# Predictions of a model fitted to DFT for possibly hypothetical materials (not calculations)

Calculations on a F substitutional on Se in orthorhombic PbAsSe (#52) with ML-r2SCAN+rVV10 with HSE06 band edges (remark: further charges may be stable) yield a (+/0) thermodynamic transition level above the valence band edge of 1.03 eV. Calculations on non-crystalline Zr–Al–O (22.1 at.% Zr, 13.5 at.% Al and 64.4 at.% O) with ML-r2SCAN+rVV10 (remark: a learned potential made the glass) yield a mass density (ρ) of 4.78 g cm⁻³. With ML-r2SCAN, we obtain for K2Na2BeP2 (C2/m) an estimated bandgap of 1.73 eV. Calculations on Al2HfO5 (P2/m) with ML-r2SCAN and HSE06 yield a static dielectric constant ε_0 of 11.6. Calculations on Mg3Al2Si3O12 (Ia-3d) with ML-HSE06 yield a high-frequency relative permittivity of 2.84. Calculations on hexagonal Al11Ga (#191) with ML-r2SCAN yield a B_0 of 86 GPa. With ML-r2SCAN, we obtain for orthorhombic Cu3VP2 (#52) a B_0 of 137 GPa. With ML-r2SCAN+rVV10 with HSE06 band edges, we obtain for Pna21 ZnSiN2(120) on Fd-3m Ge(111) a barrier height for holes going from ZnSiN2 to Ge of -2.49 eV.